Surrogate-model predictions

With surrogate HSE06, we obtain for the Cl_O-Se_O complex in monoclinic ZrO2 (P21/c) a fixed-charge binding energy (q = -1) of 0.56 eV.

Calculations on the Al_Hf-Cu_Hf complex in monoclinic HfO2 (P21/c) with surrogate HSE06 yield a binding energy at E_F = the conduction band's bottom of -0.08 eV.

With ML-estimated HSE06, we obtain for a vacancy of B next to interstitial Ni in BN (F-43m) a neutral-state association energy of 6.25 eV.

With ML-estimated HSE06, we obtain for C on the As site next to an extra, interstitial Co atom in zinc-blende GaAs a binding energy of the neutral pair of 1.82 eV.

Calculations on a complex of Se substituting for O and Si at a site normally held by Al at nearest-neighbour separation in θ-Al2O3 with ML-estimated HSE06 yield a binding energy evaluated at the conduction band's bottom of 0.94 eV.

Calculations on interstitial H next to a Si_i interstitial in Si-I with estimated HSE06 yield a binding energy of the neutral pair of 2.33 eV.

With ML-predicted HSE06, we obtain for Al on Zr's site next to W on Hf's site in HfZrO4 (Pc) (an ordered alloy) a binding energy (positive if they attract) (Al_Zr(-1) + W_Hf(-1) → Al_Zr–W_Hf(-2)) of -0.05 eV.

Calculations on Sn at a site normally held by Al as a nearest neighbour of Ba at a site normally held by Al in rhombohedral LaAlO3 with estimated HSE06 yield a charge-conserving binding energy for Ba_Al(+1) + Sn_Al(+1) → Ba_Al–Sn_Al(+2) of 0 eV.

With ML-estimated HSE, we obtain for a copper interstitial defect neighboring substitutional vanadium on the silicon site in 4H-carborundum an association energy for (vanadium_Si–Cu_i)^1+ formed from vanadium_Si^0 + Cu_i^1+ (isolated defects minus complex) of 0.72 eV.

With surrogate HSE06, we obtain for As on N's site next to C on Al's site in wurtzite AlN a fixed-charge binding energy (q = +1) of 1.99 eV.

Calculations on Ti substituting for Si and a vacancy left by a missing Si atom on neighbouring sites in sinoite (Si2N2O) with ML-HSE06 yield a binding energy of the complex formed via Ti_Si(0) + v_Si(-3) → Ti_Si–v_Si(-3) of 1.01 eV.

With ML-predicted HSE06, we obtain for a nearest-neighbor pair of an O atom at an interstitial site and Nb substituting for In in zinc-blende InP (F-43m) a binding energy of the complex formed via Nb_In(0) + O_i(0) → Nb_In–O_i(0) of 0.35 eV.

With ML-predicted HSE06, we obtain for Al substituting for Si paired with Se replacing an O atom in quartz (SiO2) (P3221) a binding energy (positive if they attract) (Al_Si(0) + Se_O(+2) → Al_Si–Se_O(+2)) of 3.24 eV.

With surrogate HSE06, we obtain for the C-on-O substitution and substitutional Al on the Ti site side by side in rutile TiO2 a stabilization energy of the pair in Al_Ti(-1) + C_O(-2) → Al_Ti–C_O(-3) of -0.26 eV.

Calculations on a nearest-neighbor pair of a chlorine interstitial and boron substituting for magnesium in rock-salt MgO with ML-estimated HSE06 yield a binding energy (positive if they attract) (between neutral defects) of 4.03 eV.

Calculations on Sn on Ge's site next to interstitial Cu in SiGe, ordered as zinc blende (the real alloy is random) with ML-estimated HSE06 yield a binding energy with the Fermi level at the valence band's top of 0.11 eV.

With surrogate HSE06, we obtain for Ga substituting for O paired with a Sn atom occupying a Zn site in wurtzite ZnO (P63mc) a pair binding energy (Ga_O(+1) + Sn_Zn(+2) → Ga_O–Sn_Zn(+3)) of -0.33 eV.

Calculations on N on O's site next to W on Sr's site in antiferrodistortive SrTiO3 with surrogate HSE06 yield a binding energy for N_O(-1) + W_Sr(0) → N_O–W_Sr(-1) of 0.42 eV.

With surrogate HSE06, we obtain for a complex of a Zn_Ge substitution and a N_i interstitial in diamond-cubic Ge an energy released by the reaction Zn_Ge(-2) + N_i(+1) → Zn_Ge–N_i(-1) of 1.08 eV.

Calculations on B on La's site next to P on La's site in hexagonal La2O3 with ML-estimated HSE06 yield a binding energy of the neutral pair of 0.96 eV.

With ML-estimated HSE06, we obtain for the Be_i-Cu_i complex in C (Fd-3m) a complex binding energy, Be_i(0) + Cu_i(0) → Be_i–Cu_i(0) of 1.7 eV.

Calculations on the first-neighbour pair formed by the O_N substitutional defect and P substituting for Ga in wurtzite GaN (P63mc) with surrogate HSE06 yield an energy gain upon O_N(+1) + P_Ga(0) → O_N–P_Ga(+1) of 0.97 eV.

Calculations on S occupying one O site paired with substitutional Sr on the In site at nearest-neighbour distance in bixbyite In2O3 with ML-HSE06 yield a binding energy (positive if they attract) (between neutral defects) of 1.14 eV.

Calculations on W at a site normally held by In in the first coordination shell of Lu substituting for In in InGaZnO4 (P2/m) (an ordered alloy) with ML-HSE06 yield an energy gain upon Lu_In(0) + W_In(+3) → Lu_In–W_In(+3) of 0.18 eV.